Surrogate-model predictions

[estimated HSE06] In0.5Ga0.5As, with In and Ga in alternate (001) planes (the real alloy is mostly random), Se on As's site next to Zr on In's site: neutral binding energy = -0.38 eV
[estimated HSE06] 4H-SiC, N_C-Sb_Si complex: neutral binding energy = 1.23 eV
[ML-predicted HSE06] θ-Al2O3 (space group C2/m), K_i interstitial beside substitutional B on the Al sublattice (remark: shallow levels aren't counted): ε(+1/-1) above the valence band maximum = 6.12 eV
[ML-predicted HSE06] Hf0.5Zr0.5O2 in hafnia's polar orthorhombic form, with Hf and Zr in alternate (001) planes, Be on Zr's site next to S on O's site: binding energy (positive if they attract) (Be_Zr(-2) + S_O(0) → Be_Zr–S_O(-2)) = 1.37 eV
[estimated HSE06] HfO2 (space group Pca21), nearest-neighbour configuration of Al on the Hf sublattice and the S_O substitutional defect (remark: shallow levels aren't counted): (+5/+3) level measured from the valence band maximum = 1.23 eV
[estimated HSE06] bixbyite Y2O3, substitutional beryllium on the yttrium sublattice next to germanium on the yttrium site: binding energy (positive if they attract) (Be_Y(-1) + Ge_Y(-2) → Be_Y–Ge_Y(-3)) = 0.11 eV
[surrogate HSE06] wurtzite GaN, Ga_i interstitial beside Ba in place of one Ga atom: neutral-state association energy = 3.32 eV
[ML-HSE06] zinc-blende SiGe, complex of substitutional Mn on the Ge sublattice and a C atom at an interstitial site, an ordered alloy: binding energy (Fermi level at the valence band's top) = 0.94 eV